Values estimated by a neural network for possibly hypothetical materials (not calculations).

When Sr2CrN3 (P-1) is calculated with ML-r2SCAN shifted to the HSE06 gap, the static refractive index n(0) is 2.5.
We ran ML-r2SCAN shifted to the HSE06 gap + SOC on H₂₁PbC₆N₃Cl₄ (P1̄, no. 2) and found that its static refractive index n(0) is 1.7.
When CuLaBaTeS₂ (Cmcm, no. 63) is calculated with ML-r2SCAN shifted to the HSE06 gap + SOC, the static refractive index n(0) is 2.5.
We ran ML-r2SCAN+U shifted to the HSE06 gap on KCo₃FePa₃O₁₂ (Pnnm, no. 58) and found that its static refractive index n(0) is 2.1.
We ran ML-r2SCAN+rVV10 shifted to the HSE06 gap on Ba₃P₂Se₈ (P2₁/c, no. 14) and found that its static refractive index n(0) is 2.5.
We ran ML-r2SCAN shifted to the HSE06 gap on GaCa₂SiN (P2₁/m, no. 11) and found that its static refractive index n(0) is 3.4.
When C₁₈H₁₃NO (C2/c, no. 15) is calculated with ML-r2SCAN+rVV10 shifted to the HSE06 gap, the static refractive index n(0) is 1.9.
We ran ML-r2SCAN+U shifted to the HSE06 gap on NaS₅O₁₃ (P2₁, no. 4) and found that its static refractive index n(0) is 1.7.